{"compound": "Na10Li5Nb3O15", "space_group": "Cmmm", "method": "ML-r2SCAN, without spin-orbit coupling, averaged at 300 K, over all directions", "average effective mass of holes [m_0]": 5.7}
{"compound": "La3RuSn3", "space_group": "C2/m", "method": "ML-r2SCAN", "plasma energy [eV]": 1.76}